| Formula | Space group | Functional | Centre of the most intense infrared absorption band [cm^-1] |
|---|---|---|---|
| Li<sub>2</sub>MnSnS<sub>4</sub> | Pmn2<sub>1</sub>, orthorhombic | ML-r2SCAN and PBEsol+U | 326 |
| Na<sub>2</sub>PdBr<sub>4</sub> | P4/mmm, tetragonal | ML-r2SCAN+rVV10 and r2SCAN | 210 |
| Nd<sub>3</sub>LuTe<sub>2</sub>SO<sub>13</sub> | R-3, rhombohedral | ML-r2SCAN | 595 |
| NaInF<sub>4</sub> | P2<sub>1</sub>2<sub>1</sub>2<sub>1</sub>, orthorhombic | ML-r2SCAN+rVV10 and r2SCAN | 453 |
| MgFeZr<sub>4</sub>O<sub>10</sub> | Amm2, orthorhombic | ML-r2SCAN+U and HSE06 | 333 |
| K<sub>4</sub>Cu<sub>2</sub>O<sub>3</sub> | P-1, triclinic | ML-r2SCAN+U and HSE06 | 627 |
| glaserite-type K<sub>3</sub>YV<sub>2</sub>O<sub>8</sub> | - | ML-r2SCAN | 785 |
| Rb<sub>4</sub>CdP<sub>5</sub>O<sub>15</sub>Cl | P4, tetragonal | ML-r2SCAN | 1056 |
| Pd(O<sub>2</sub>)<sub>5</sub> | P4/mcc, tetragonal | ML-PBEsol | 1009 |
| Zn(NH2)F | Pna21 | ML-r2SCAN | 1480 |
| ZnSbAsF<sub>12</sub> | I222, orthorhombic | ML-r2SCAN+rVV10 and HSE06 | 642 |
| K<sub>2</sub>CaF<sub>4</sub> | I4/mmm, tetragonal | ML-r2SCAN and HSE06 | 405 |
| ScSb<sub>7</sub>Te<sub>12</sub> | C2/m, monoclinic | ML-r2SCAN+rVV10 and r2SCAN | 72 |
| KNa2BO3 | Pnma | ML-r2SCAN | 1252 |
| La<sub>2</sub>O<sub>2</sub>Se | I4/mmm, tetragonal | ML-r2SCAN | 304 |
| NiCd<sub>4</sub>O<sub>8</sub> | C2, monoclinic | ML-r2SCAN+U and HSE06 | 496 |